Sr₇CaY₁₄GaAu₃₂ (Pmma) was studied in ML-r2SCAN, where its bulk modulus equals 75 GPa.